Estimates, from a fitted model

# ML-estimated band gap [eV]; ML-estimated modulus of rigidity [GPa]
Y₀.₂₉Ga₀.₇₁N, 3.14 73
BaAl₁.₉₅Y₀.₀₅Te₄, 2.31 15
CsAg₂Te₀.₉₂Se₀.₀₈S₆, 2.04 11
Mg₀.₇₅Ca₀.₂₅Se, 3.92 38
La2AlAgSe5, 2.00 28
Ba₅EuSe₆, 2.45 23
Na8GeSb4, 0.70 11
K₂MgSe₈Si₃ [P2₁2₁2₁, no. 19], 2.97 11
CuInS₁.₄₆Se₀.₅₄, 1.34 25
Sn₀.₃In₀.₇Bi₂Te₄, 0.28 17
Tl6Zn3GeTe12Se, 0.67 12
As₃CoKO₉, 3.27 29
Ca₂MoNiO₆, 1.96 71
ErNaSe₂Te₉Y₆, 1.24 22
B₁₄LiNi, 1.45 150
Sr2.7Ca0.3Sc2Cu2S2O5, 3.13 48
Se₃Y₂, 2.22 26
Cu₁.₇₂₈Zn₀.₁₉₂O₀.₉N₀.₁₈, 1.83 23
Cs₅S₅Sb, 2.76 6.1
In0.37Ga1.63O3, 4.31 72
NdRh₃S₆ [P2₁/m, no. 11], 0.86 54
AgScSe₃Zn, 1.51 23
Fe₃Se₈, 0.80 46
GeSe₄Zn₂, 2.11 25
Cd0.196Ba0.004In2.4Ag0.4Te4, 0.70 14
Mg₀.₉Zn₀.₁AgN, 1.41 49
Ca₂KO₁₀Ta₃, 3.91 66
AgCd₂InS₄ [Pmn2₁, no. 31], 1.92 16
B₃Cd₄O₁₀Sc [Cm, no. 8], 3.83 40
CsLaS₄Si, 4.03 14
AgLuMg₂Se₄, 2.21 21
Rb2RuI0.24Br5.76, 1.36 6.2